Approximate values from a learned model for known or invented materials (not calculations):

crystal; symmetry; theory; formation energy per atom [eV per atom]
TaAlC2; I-42d, tetragonal; ML-r2SCAN; -0.19